ML-r2SCAN predicts that monoclinic MgAl4CdSe4S4 (Cc, No. 9) has a modulus of rigidity of 21.1 GPa.

ML-r2SCAN predicts that orthorhombic Ba2Al3 (Fdd2, No. 43) has a modulus of rigidity of 16.4 GPa.

ML-r2SCAN gives hexagonal Co3Br (P6_3/mmc, No. 194) a modulus of rigidity of 22.4 GPa.

ML-r2SCAN predicts that alpha-potassium aluminum hydride has a modulus of rigidity of 6.7 GPa.

ML-r2SCAN+rVV10 gives orthorhombic cesium triiodide (CsI3) (Pnma, No. 62) a modulus of rigidity of 4.79 GPa.

ML-r2SCAN predicts that triclinic Cs2Ga15Cu3SeS24 (P1, No. 1) has a modulus of rigidity of 22.8 GPa.

ML-r2SCAN+rVV10 gives monoclinic NbSbRh2O8 (Cm, No. 8) a modulus of rigidity of 86 GPa.

ML-r2SCAN+rVV10 gives monoclinic C7H7ClCuNSe2 (P2_1/c, No. 14) a modulus of rigidity of 6.1 GPa.

ML-r2SCAN predicts that monoclinic Zn11Co3B8W2 (C2, No. 5) has a modulus of rigidity of 85 GPa.

ML-r2SCAN predicts that Ba7FeCu3N8 (Pccm) has a modulus of rigidity of 29.1 GPa.

ML-r2SCAN predicts that hexagonal Hf2TaAlB8 (P6/mmm, No. 191) has a modulus of rigidity of 189 GPa.

ML-r2SCAN gives orthorhombic SrIrGaIn3 (Pmma, No. 51) a modulus of rigidity of 39.2 GPa.

ML-r2SCAN+rVV10 gives monoclinic Sn5TeS4 (C2/m, No. 12) a modulus of rigidity of 32.0 GPa.

ML-r2SCAN+rVV10 gives triclinic C13H12AgMo3O3 (P-1, No. 2) a modulus of rigidity of 10.5 GPa.

ML-r2SCAN+rVV10 gives orthorhombic Pb4SeS5 (Amm2, No. 38) a modulus of rigidity of 16.6 GPa.

ML-r2SCAN gives monoclinic Sr3Ga3N5 (C2/c, No. 15) a modulus of rigidity of 50 GPa.

ML-r2SCAN gives CuScZrSe4 (Imma) a modulus of rigidity of 31.3 GPa.

ML-r2SCAN gives hexagonal Zr4GaOGe2 (P-6m2, No. 187) a modulus of rigidity of 70 GPa.

ML-PBEsol predicts that trigonal K7Nb11O30 (P-3, No. 147) has a modulus of rigidity of 60 GPa.

ML-r2SCAN gives trigonal MgZn2N2 (P-3m1, No. 164) a modulus of rigidity of 66 GPa.

ML-r2SCAN gives orthorhombic CaCu4Ga2 (Cmmm, No. 65) a modulus of rigidity of 39.4 GPa.

ML-r2SCAN predicts that monoclinic CaGa3Ge (Cm, No. 8) has a modulus of rigidity of 24.3 GPa.

ML-r2SCAN+rVV10 predicts that triclinic C29H33BNO2P (P1, No. 1) has a modulus of rigidity of 4.54 GPa.

ML-r2SCAN+rVV10 predicts that hexagonal La6Sn2BiTe3 (P6/mmm, No. 191) has a modulus of rigidity of 30.7 GPa.